Estimated by a model fitted to DFT

Formula & Space group & Case & Theory & Result \\
\hline
SiC & - & Na substituting Si and migrating via a Si vacancy with charge +1, 3C & ML-estimated r2SCAN & rate-limiting migration barrier 5.19 eV \\
bixbyite In2O3 & - & Ru interstitial with charge 0 & surrogate HSE06 & migration barrier 1.63 eV \\
zinc-blende CdTe & - & Co interstitial [+1] & ML-r2SCAN & migration barrier 0.49 eV \\
Y2O3 & Ia-3 & vacancy-mediated Te diffusion, bixbyite, on O's site, paired with a vacancy of O, charge 0 & ML-r2SCAN & hopping barrier for long-range diffusion 3.01 eV \\